Surrogate-model predictions

| compound | symmetry | system | functional | migration barrier [eV] |
|---|---|---|---|---|
| bcc Nb | Im-3m | vacancy-mediated Zn diffusion on the Nb sublattice | surrogate r2SCAN meta-GGA | 0.97 |
| bulk 2H-MoS2 | P63/mmc | Be diffusing interstitially, q = 0 | ML-HSE06 hybrid DFT | 0.93 |